Estimates from a network trained on simulations:

Formula; Symmetry; Case; Theory; Result
BaTi8InGa26AlO5; I4mm; (001) surface; an ML model of the study of adsorption in HSE06+D4 (starting from r²SCAN's structures); ΔE_Cl* (HSE06+D4) -1.22 eV
cubic PtGa2(110); Fm-3m; -; an ML model of the study of adsorption in HSE06 (starting from r²SCAN+rVV10's structures); S adsorption energy (HSE06) -0.79 eV
orthorhombic V3Cu4(221); Cmme; -; an ML model of the study of adsorption in HSE06+D4 (starting from r²SCAN+rVV10's structures); CO adsorption energy (HSE06+D4) -2.47 eV
tetragonal La2In2Te2O(001); I4/mmm; -; an ML model of the study of adsorption in HSE06 (starting from r²SCAN+rVV10's structures); H adsorption energy (HSE06) 0.56 eV
hexagonal RhGe(10-12); P63/mmc; -; ML-RPBE; E_ads of OH (RPBE) 0.02 eV
tetragonal ordered In0.75Al0.25Sb(001); I-42m; -; an ML model of the study of adsorption in HSE06+D4 (starting from r²SCAN+rVV10's structures); NH3 adsorption energy (HSE06+D4) -0.78 eV
rhombohedral CrSi(11-23); R3m; -; ML-r²SCAN; E_ad of F using r²SCAN -1.38 eV
triclinic Ni13Ir2(11-1); P-1; -; an ML model of the study of adsorption in HSE06 (starting from r²SCAN's structures); S adsorption energy (HSE06) -2.04 eV